These calculated values have been blurred a little, so none is exact

compound; symmetry; system; functional; remark; result
wurtzite GaN; P63mc; Cd on Ga's site next to O on N's site; approximate hybrid DFT (HSE06); -; E_bind (neutral pair from neutral constituents, positive means attraction) 3.88 eV
diamond cubic Si; -; Al substitutional next to a Bi substitutional; approximate hybrid DFT (HSE06); -; E_bind (neutral pair from neutral constituents, positive means attraction) 1.91 eV
HfO2; Pca21; Al on Hf's site next to Ti on Hf's site; approximate hybrid DFT (HSE06); the host may rearrange around Al_Hf–Ti_Hf(+1); E_bind (Al_Hf (q = 0) + Ti_Hf (q = +1) → (Al_Hf-Ti_Hf) (q = +1), positive means attraction) -0.09 eV
monoclinic ZrO₂; -; N substituting for O next to an O vacancy; approximate hybrid DFT (HSE06); "the host may rearrange around N_O–v_O(+7); N_O–v_O(+7) may not be converged"; E_bind (Fermi level at the host's own trapped hole's level, positive means attraction) -0.91 eV
zinc blende ZnSe; F4̄3m; Li substituting for Zn next to a Zn vacancy; approximate hybrid DFT (HSE06); Li_Zn–v_Zn can rearrange into a lower defect; E_bind (Li_Zn (q = -1) + V_Zn (q = -2) → (Li_Zn-V_Zn) (q = -3), positive means attraction) -0.75 eV
ZnTe; F4̄3m; Cl substituting for Te next to a Te vacancy; approximate hybrid DFT (HSE06); v_Te can rearrange into a lower defect; E_bind (Cl_Te (q = +1) + V_Te (q = +2) → (Cl_Te-V_Te) (q = +3), positive means attraction) -0.6 eV
zinc blende GaP; -; Cd substituting for Ga next to Cd substituting for Ga; approximate hybrid DFT (HSE06); -; E_bind (Fermi energy at the conduction band edge, positive means attraction) -0.41 eV
corundum (Al₂O₃); -; C substituting for Al next to Zr substituting for Al; approximate hybrid DFT (HSE06); C_Al–Zr_Al(0) has rearranged away from the named sites; E_bind (neutral pair from neutral constituents, positive means attraction) 2.79 eV
diamond-cubic Ge; Fd3̄m; single vacancy next to the Li interstitial; approximate hybrid DFT (HSE06); the atom fills the vacancy; E_bind (neutral pair from neutral constituents, positive means attraction) 1.14 eV
quartz (SiO₂); P3₂21; Sn substituting for Si next to the F interstitial; approximate hybrid DFT (HSE06); "Sn_Si–F_i(+1) can rearrange into a lower defect; Sn_Si–F_i can rearrange into a lower defect; the host may rearrange around Sn_Si–F_i(+1); F_i(+1) can rearrange into a lower defect; F_i can rearrange into a lower defect"; E_bind (Sn_Si (q = 0) + Fᵢ (q = +1) → (Sn_Si-Fᵢ) (q = +1), positive means attraction) 0.03 eV
monoclinic Ga₂O₃; -; S substituting for O next to an O interstitial; approximate hybrid DFT (HSE06); "S_O–O_i(+4) can rearrange into a lower defect; S_O–O_i(+4) may not be converged; the host may rearrange around S_O–O_i(+4); S_O(+4) may not be converged; the host may rearrange around S_O(+4)"; E_bind (S_O (q = +4) + Oᵢ (q = 0) → (S_O-Oᵢ) (q = +4), positive means attraction) 0.92 eV
wurtzite ZnO; P63mc; In on Zn's site next to Na on Zn's site; approximate hybrid DFT (HSE06); a level of Na_Zn may be missing; E_bind (Fermi energy at the valence band edge, positive means attraction) 0.48 eV
2H-WSe₂; P6₃/mmc; O substituting for Se next to P substituting for Se; approximate hybrid DFT (HSE06); -; E_bind (O_Se (q = 0) + P_Se (q = 0) → (O_Se-P_Se) (q = 0), positive means attraction) 0.18 eV
ordered Hf₀.₅Zr₀.₅O₂; Pc; F substituting for O next to N substituting for O, ordered alloy structure; approximate hybrid DFT (HSE06); -; E_bind (F_O (q = +1) + N_O (q = -1) → (F_O-N_O) (q = 0), positive means attraction) 0.1 eV
β-Si₃N₄; P6₃/m; C substituting for Si next to O substituting for N; approximate hybrid DFT (HSE06); the host may rearrange around O_N(-1); E_bind (C_Si (q = -1) + O_N (q = -1) → (C_Si-O_N) (q = -2), positive means attraction) 2.05 eV
zinc blende InP; -; C substituting for P next to C substituting for P; approximate hybrid DFT (HSE06); -; E_bind (C_P (q = -1) + C_P (q = -1) → (C_P-C_P) (q = -2), positive means attraction) -0.21 eV
cubic In₂O₃; -; Hf substituting for In next to Mg substituting for In; approximate hybrid DFT (HSE06); -; E_bind (Hf_In (q = +1) + Mg_In (q = 0) → (Hf_In-Mg_In) (q = +1), positive means attraction) 0.07 eV
zinc blende GaAs; F4̄3m; In substituting for Ga next to Si substituting for Ga; approximate hybrid DFT (HSE06); -; E_bind (Fermi energy at the conduction band edge, positive means attraction) 0.17 eV
2H-MoS2; P63/mmc; Cl on S's site next to F on S's site; approximate hybrid DFT (HSE06); Cl_S–F_S(+2) has its parts in two layers; E_bind (Cl_S (q = +1) + F_S (q = +1) → (Cl_S-F_S) (q = +2), positive means attraction) -0.11 eV
zinc blende Si₀.₅Ge₀.₅; -; P substituting for Ge next to the O interstitial, ordered alloy structure; approximate hybrid DFT (HSE06); -; E_bind (neutral pair from neutral constituents, positive means attraction) 0.49 eV
zinc blende CdTe; F4̄3m; Ag substituting for Cd next to Cl substituting for Te; approximate hybrid DFT (HSE06); -; E_bind (neutral pair from neutral constituents, positive means attraction) 1.99 eV
2H-AlN; -; C substituting for N next to an Al vacancy; approximate hybrid DFT (HSE06); "C_N–v_Al can rearrange into a lower defect; v_Al can rearrange into a lower defect"; E_bind (Fermi energy at mid-gap, positive means attraction) 0.68 eV
Si2N2O; Cmc21; F on O's site next to P on Si's site; approximate hybrid DFT (HSE06); the host may rearrange around F_O(0); E_bind (F_O (q = 0) + P_Si (q = +1) → (F_O-P_Si) (q = +1), positive means attraction) 1.55 eV
C; Fd-3m; N on C's site next to S on C's site; approximate hybrid DFT (HSE06); -; E_bind (neutral pair from neutral constituents, positive means attraction) 2.37 eV
alpha-SnO; P4/nmm; Ga substituting for Sn next to Ga substituting for Sn; approximate hybrid DFT (HSE06); -; E_bind (Fermi energy at mid-gap, positive means attraction) 0.36 eV
h-BN; -; antisite N on the B sublattice next to the H interstitial; approximate hybrid DFT (HSE06); "some electrons of N_B–H_i(-3) may be the host's own; N_B–H_i(-3) may not be converged; the host may rearrange around N_B(-1)"; E_bind (Fermi energy at the conduction band edge, positive means attraction) 2.46 eV
zircon (ZrSiO₄); -; O vacancy next to a Zr vacancy; approximate hybrid DFT (HSE06); "the host may rearrange around v_O–v_Zr(+3); v_O–v_Zr(+3) may not be converged; the host may rearrange around v_Zr(+1); a lower state of v_Zr(+1) may be missing"; E_bind (Fermi energy at the valence band edge, positive means attraction) 1.69 eV